YNb3O9 (space group P21/m) was studied in ML-r2SCAN, where its stiffness coefficient c44 equals 72.4 GPa.